Estimates for ideal, clean interfaces

## ThN(111) [Fm-3m]/4H SiC(0001)A
ML-predicted r2SCAN+rVV10 results
remark: this method failed a lab check: work of separation
work of separation: 4.45 J/m²

## Mo₂GaC(0001) [P6₃/mmc]/YSi₂(101) [I4₁/amd]
ML-predicted r2SCAN+rVV10 results
work of separation: 3.94 J/m²

## Nb₄N₅(001) [I4/m]/Nb₃Al₂C(100) [P4₁32]
ML-predicted r2SCAN+rVV10 results
work of separation: 3.54 J/m²

## Pnnm CuSe2(010) on R-3m Sb(0001)
ML-predicted r2SCAN+rVV10 results
work of separation: 0.41 J/m²

## Cu(100) [Fm-3m]/Tl(10-11) [P6₃/mmc]
ML-predicted r2SCAN+rVV10 results
work of separation: 1.81 J/m²

## P21/m ZrSe3(001) on I4/mmm Bi2O2Se(103)
ML-predicted r2SCAN+rVV10 results
work of separation: 0.36 J/m²

## I4/m Nb5Se4(100) on Cmcm LaRh(111)
ML-predicted r2SCAN+rVV10 results
work of separation: 1.13 J/m²

## Pt₂Si₃(0001) [P6₃/mmc]/Bi(01-12) [R-3m]
ML-predicted r2SCAN+rVV10 results
work of separation: 1.49 J/m²

## Ag(111) [Fm-3m]/NiSi₂(111) [Fm-3m]
ML-predicted r2SCAN+rVV10 results
work of separation: 1.99 J/m²

## Pnma SrNbO3(010) on C2/m Ni3Sn4(100)
ML-predicted r2SCAN+rVV10 results
work of separation: 2.1 J/m²

## P6422 TaSi2(0001) on P-3m1 SrZn2P2(0001)
ML-predicted r2SCAN+rVV10 results
remark: this method failed a lab check: work of separation
work of separation: 1.65 J/m²

## Tl(0001) [P6₃/mmc]/SrHg(111) [Pm-3m]
ML-predicted r2SCAN+rVV10 results
work of separation: 1.33 J/m²

## Na(110) [Im-3m]/PrOBr(001) [P4/nmm]
ML-predicted r2SCAN+rVV10 results
remark: this method failed a lab check: work of separation
work of separation: 0.25 J/m²

## ThRh₃(100) [Pm-3m]/AuSn₄(010) [Ccce]
ML-predicted r2SCAN+rVV10 results
work of separation: 3.92 J/m²

## MgAu(111) [Pm-3m]/TiIr₃(111) [Pm-3m]
ML-predicted r2SCAN+rVV10 results
work of separation: 2.9 J/m²

## Ba₃SnO(111) [Pm-3m]/GaAs(111)B [F-43m]
ML-predicted r2SCAN+rVV10 results
remark: this method failed a lab check: work of separation
work of separation: 2 J/m²